Crystal, Functional, Interfacial energy per unit area (γ_int) [J/m^2]
Hf2Si deposited on AlN(0001), ML-DFT-r2SCAN, 2.02